Formula; Space group; Case; Method; Result
hafnium manganese molybdenum nitride HfMn2MoN2; #71; -; ML-r2SCAN; highest plasma frequency 3.8 eV
Sr7Ga(LaO3)6; R-3; -; ML-r2SCAN; vibrational free energy (298 K) 2 meV/atom
intermetallic Y3Rh2Pd; #123; -; ML-r2SCAN; interband ε2 (1.5 eV) 14
vanadium iridium silicide VIr3Si2; #123; -; ML-r2SCAN; states at the Fermi level 0.27 per eV per atom
La2Rh5Si4; Fmmm; -; ML-r2SCAN; permittivity at 633 nm (ε1) 1
Ca2NpO5(OH); #1; -; ML-r2SCAN; formation energy with spin-orbit coupling -2.8 eV/atom
barium lanthanum tantalum oxide BaLa2Ta2O9; #139; -; ML-HSEsol; magnetic moment 0.00 μB/atom
CsTa6C3Se6; P-31m; -; ML-r2SCAN; lowest plasmon 6 eV
gold niobium sulfide AuNb2S4; #166; -; ML-r2SCAN+rVV10; zero point energy 45 meV/atom
Hf2Ni5Si3; Cmc21; -; ML-r2SCAN; lowest plasma frequency 1.2 eV
MnGa2Br2Cl6; #12; -; ML-HSE06; predicted least direct gap 4.6 eV
ZnAs; R3m; -; ML-r2SCAN+rVV10; zero point energy 28 meV/atom
C10H6LiN4RhS4; #131; -; ML-r2SCAN+U+rVV10 and HSE06; birefringence 0.24
strontium zinc oxide SrZnO2; #62; (100) facet; ML-r2SCAN; tensile surface stress averaged over directions -0.7 N/m
Ge5OSe4(20-1); #5; -; ML-r2SCAN+rVV10; predicted gap at face 0.9 eV
sodium zinc indium telluride NaZn2InTe4; #31; -; ML-HSE06; predicted least direct gap 2.0 eV